Machine-learning estimates, not calculations

R-3c Ga2O3(0001) on R-3m RbPrSe2(0001); ML-predicted r2SCAN+rVV10; work of separation 0.7 J/m²
film of B2 HoHg (110) on hexagonal AuSn (0001); ML-predicted r2SCAN+rVV10; work of separation 2.49 J/m²
film of hexagonal Nb$_3$Te$_4$ (10-10) on orthorhombic GeSe (001); ML-predicted r2SCAN+rVV10 (remark: this method failed a lab check: work of separation); work of separation 0.89 J/m²
film of hexagonal TaB$_2$ (10-12) on B2 NdCd (100); ML-predicted r2SCAN+rVV10; work of separation 3.36 J/m²
film of cubic CoSi (110) on orthorhombic InOF (101); ML-predicted r2SCAN+rVV10 (remark: this method failed a lab check: work of separation); work of separation 1.53 J/m²
film of cubic PdCu$_3$ (100) on cubic Ca$_3$SnO (110); ML-predicted r2SCAN+rVV10 (remark: this method failed a lab check: work of separation); work of separation 1.69 J/m²
P63/mmc Mg(0001) on Pm-3m VIr3(111); ML-predicted r2SCAN+rVV10; work of separation 3.26 J/m²
film of orthorhombic LiC (101) on tetragonal Bi$_2$O$_2$Se (101); ML-predicted r2SCAN+rVV10; work of separation 0.56 J/m²
film of CaCu5-type ThIr$_5$ (10-10) on L12 ThRh$_3$ (110); ML-predicted r2SCAN+rVV10; work of separation 4.14 J/m²
Fm-3m Th(111) on I-42m Cu2HgSiTe4(103); ML-predicted r2SCAN+rVV10 (remark: this method failed a lab check: work of separation); work of separation 2.36 J/m²
film of trigonal CaO$_2$H$_2$ (0001) on SiC (111)B (F-43m); ML-predicted r2SCAN+rVV10; work of separation 1.13 J/m²
film of rhombohedral Bi (0001) on trigonal SnSe$_2$ (0001); ML-predicted r2SCAN+rVV10 (remark: this method failed a lab check: work of separation); work of separation 0.35 J/m²
film of cubic V$_3$Ge (100) on cubic LaSn$_3$ (100); ML-predicted r2SCAN+rVV10; work of separation 3.08 J/m²
P42/mnm CoGa3(111) on F-43m InAs(111)A; ML-predicted r2SCAN+rVV10 (remark: this method failed a lab check: work of separation); work of separation 1.68 J/m²
P4/mcc NbTe4(100) on I4/m Nb4N5(100); ML-predicted r2SCAN+rVV10; work of separation 1.11 J/m²
film of cubic PtSn$_2$ (111) on L12 ThRh$_3$ (110); ML-predicted r2SCAN+rVV10; work of separation 3.25 J/m²
film of CsCl-type HoMg (110) on cubic LaRu$_2$ (110); ML-predicted r2SCAN+rVV10; work of separation 3.15 J/m²
film of rhombohedral RbYS$_2$ (11-20) on tetragonal Ca$_4$As$_2$O (101); ML-predicted r2SCAN+rVV10; work of separation 0.79 J/m²
film of cubic YZn (110) on cubic PrB$_6$ (111); ML-predicted r2SCAN+rVV10; work of separation 2.2 J/m²
Pm-3m ScPt3(100) on Pmmn Cu3Ge(001); ML-predicted r2SCAN+rVV10; work of separation 3.19 J/m²
film of rhombohedral Bi$_2$Se$_3$ (0001) on tetragonal Sr$_3$SiO$_5$ (101); ML-predicted r2SCAN+rVV10; work of separation 0.58 J/m²
F-43m BP(110) on P63/mmc SrAgP(0001); ML-predicted r2SCAN+rVV10; work of separation 0.95 J/m²
film of orthorhombic LaRh (010) on tetragonal Th$_2$N$_2$Te (103); ML-predicted r2SCAN+rVV10 (remark: this method failed a lab check: work of separation); work of separation 1.14 J/m²
film of cubic NiAl (110) on trigonal Pr$_2$O$_2$S (01-11); ML-predicted r2SCAN+rVV10 (remark: this method failed a lab check: work of separation); work of separation 0.99 J/m²